Estimates from a network trained on simulations for possibly hypothetical materials (not simulated directly)

## monoclinic ordered Sn0.5Ge0.5PO4 (C2/m, No. 12), V_Ge
ML-HSE06 results
remark: further charges may be stable
acceptor ionization energy (0/-): 1.14 eV

## monoclinic Ga1 O6 Sb3 (P21/c, No. 14), N_O
ML-r2SCAN with HSE06 band edges results
remark: further charges may be stable
acceptor ionization energy (0/-): 0.71 eV

## monoclinic ordered BeSiAs1.5P0.5 (C2, No. 5), Ni_Be
ML-r2SCAN with HSE06 band edges results
remark: further charges may be stable
acceptor ionization energy (0/-): 1.04 eV

## orthorhombic Bi1 In1 S5 Sr2 (Cmc21, No. 36), C_S
ML-r2SCAN+rVV10 with HSE06 band edges results
remark: further charges may be stable
acceptor ionization energy (0/-): 0.97 eV

## ScTaO4 (P2/c), Sb on Sc's site
ML-HSE06 results
remark: further charges may be stable
acceptor ionization energy (0/-): 5.09 eV

## tetragonal ordered In0.5Al0.5Sb (I-42d, No. 122), Zr_In
ML-r2SCAN+rVV10 with HSE06 band edges results
remark: further charges may be stable
acceptor ionization energy (0/-): 1.14 eV

## monoclinic Ag4 P2 Se7 (C2/c, No. 15), N_Se
ML-r2SCAN with HSE06 band edges results
remark: further charges may be stable
acceptor ionization energy (0/-): 0.14 eV

## monoclinic Ca5 O6 Sr1 (C2/m, No. 12), Li_Ca
ML-r2SCAN with HSE06 band edges results
remark: further charges may be stable
acceptor ionization energy (0/-): 0.90 eV

## orthorhombic As1 K1 Mo2 O9 (P212121, No. 19), V_As
ML-r2SCAN with HSE06 band edges results
remark: further charges may be stable
acceptor ionization energy (0/-): 1.98 eV

## triclinic Au2 Cu5 O8 Y2 (P-1, No. 2), O_i
ML-r2SCAN with HSE06 band edges results
remark: further charges may be stable
acceptor ionization energy (0/-): 1.07 eV

## monoclinic B1 Dy5 O13 Si2 (P21/m, No. 11), Mg_Dy
ML-r2SCAN with HSE06 band edges results
remark: further charges may be stable; 4f levels left out
acceptor ionization energy (0/-): 1.44 eV

## tetragonal H2CN2 (I4/mmm, No. 139), Cu_H
ML-HSE06 results
remark: further charges may be stable
acceptor ionization energy (0/-): 4.28 eV

## MgSnAsP (I212121), Fe on Mg's site
ML-HSE06 results
remark: further charges may be stable
acceptor ionization energy (0/-): 1.65 eV

## CaAu2S2 (I41/amd), S on Ca's site
ML-r2SCAN+rVV10 with HSE06 band edges results
remark: further charges may be stable
acceptor ionization energy (0/-): 0.92 eV

## orthorhombic Sb2 Zn1 (Pna21, No. 33), C_Sb
ML-HSE06 results
remark: further charges may be stable
acceptor ionization energy (0/-): 0.03 eV

## triclinic In2 S2 Se2 Zn1 (P1, No. 1), Li_Zn
ML-r2SCAN+rVV10 with HSE06 band edges results
remark: further charges may be stable
acceptor ionization energy (0/-): 0.35 eV

## tetragonal Ga2 Ge1 N4 Zn1 (I-42m, No. 121), Fe_Ge
ML-r2SCAN with HSE06 band edges results
remark: further charges may be stable
acceptor ionization energy (0/-): 1.63 eV

## monoclinic Ag1 Al1 Ge2 O6 (C2/c, No. 15), N_O
ML-r2SCAN with HSE06 band edges results
remark: further charges may be stable
acceptor ionization energy (0/-): 1.71 eV

## trigonal Sc1 Si1 Te3 (P-31m, No. 162), N_Te
ML-r2SCAN+rVV10 with HSE06 band edges results
remark: further charges may be stable
acceptor ionization energy (0/-): 0.04 eV

## orthorhombic Ag2 S3 Ti1 (Cmc21, No. 36), V_Ag
ML-HSE06 results
remark: further charges may be stable
acceptor ionization energy (0/-): 0.06 eV

## monoclinic Hf1 Se3 Tl2 (P21/m, No. 11), As_Se
ML-r2SCAN+rVV10 with HSE06 band edges results
remark: further charges may be stable
acceptor ionization energy (0/-): 0.00 eV

## Cu2HfTe2Se (C2/m), Al on Hf's site
ML-r2SCAN with HSE06 band edges results
remark: further charges may be stable
acceptor ionization energy (0/-): 0.01 eV

## rhombohedral Al1 O6 Tm3 (R-3, No. 148), H_i
ML-DD-RSH-CAM results
remark: further charges may be stable; 4f levels left out
acceptor ionization energy (0/-): 5.32 eV

## hexagonal Al1 N1 (P63mc, No. 186), Mg_Al
ML-r2SCAN with HSE06 band edges results
remark: further charges may be stable
acceptor ionization energy (0/-): 0.95 eV

## monoclinic Gd7 O20 Ti5 (Pm, No. 6), V_O
ML-r2SCAN with HSE06 band edges results
remark: further charges may be stable
acceptor ionization energy (0/-): 1.59 eV

## KSbSe3 (Pnma), K on Sb's site
ML-HSE06 results
remark: further charges may be stable
acceptor ionization energy (0/-): 0.30 eV

## monoclinic Fe1 P4 (P21/c, No. 14), O_P
ML-HSE06 results
remark: further charges may be stable
acceptor ionization energy (0/-): 1.69 eV

## BaSe (Fm-3m), N on Se's site
ML-HSE06 results
remark: further charges may be stable
acceptor ionization energy (0/-): 1.81 eV

## trigonal Ba1 Nb1 O6 Ta1 (P-31c, No. 163), N_O
ML-HSE06 results
remark: further charges may be stable
acceptor ionization energy (0/-): 1.94 eV

## tetragonal O4 Sr1 W1 (P4/nbm, No. 125), V_O
ML-HSE06 results
remark: further charges may be stable
acceptor ionization energy (0/-): 5.33 eV

## RbDyO2 (R-3m), Fe on Dy's site
ML-r2SCAN with HSE06 band edges results
remark: further charges may be stable; 4f levels left out
acceptor ionization energy (0/-): 3.37 eV

## monoclinic Hf1 O2 (P21/c, No. 14), Nb_Hf
ML-PBE0 results
remark: further charges may be stable
acceptor ionization energy (0/-): 4.67 eV